Approximate values: calculated results with some random noise added.

The complex binding energy (isolated defects minus complex) for (As_Si–As_Si)^{2+} formed from As_Si^{+} + As_Si^{+} that approximate HSE assigns to As replacing Si neighboring As replacing Si (As_Si–As_Si) in alpha-quartz SiO2 (No. 154) is about -1.47 eV.
Approximate HSE predicts the complex binding energy (isolated defects minus complex) for (Nb_Hf–Sr_Hf)^{-} formed from Nb_Hf^{+} + Sr_Hf^{2-} for Sr replacing Hf neighboring Nb replacing Hf (Sr_Hf–Nb_Hf) in monoclinic HfO2 (No. 14) to be 0.9 eV.
As for Ti replacing Si neighboring O replacing C (Ti_Si–O_C) in 4H-SiC (No. 186), the complex binding energy (isolated defects minus complex) for EF at the CBM with approximate HSE comes out at 1.9 eV.
The complex binding energy (isolated defects minus complex) for EF at the CBM that approximate HSE assigns to P on Si's site next to a vacancy of Si in α-quartz SiO2 (P3221) (remark: P_Si–v_Si(-3) may not be converged; v_Si(-4) may not be converged) is 0.54 eV.
Note on B on Si's site next to Si on Hf's site in HfSiO4 (I41/amd): complex binding energy (isolated defects minus complex) for EF at the CBM with approximate HSE is about 0.07 eV.
For a Li interstitial defect neighboring Li replacing Ga (Li_i–Li_Ga) in GaN, the approximate HSE complex binding energy (isolated defects minus complex) for (Li_Ga–Li_i)^{0} formed from Li_Ga^{-} + Li_i^{+} is 0.9 eV.
